Estimates from a network trained on simulations.

- InNb5S8 [C2/m, monoclinic]: ML-r2SCAN meta-GGA R(650 nm) 39.8 %